Machine-learning estimates for possibly hypothetical materials (not simulated directly).

crystal; symmetry; case; functional; result
LiPt₅Cu₃; P-3m1, trigonal; (0001) face; ML-RPBE; DFT-RPBE adsorption energy E_ads of N 1.35 eV
ScZr₂Pd₂; P4/mbm, tetragonal; (1 0 0) face; ML-r²SCAN; E_ads of H₂O (r2SCAN) -1.06 eV
BaCoO3; C2/m; (310) surface; ML-RPBE; DFT-RPBE adsorption energy E_ads of O 2.42 eV
Ag₃AsSe₄; P-43m, cubic; (1 1 0) face; ML-RPBE; DFT-RPBE adsorption energy E_ads of S 0.67 eV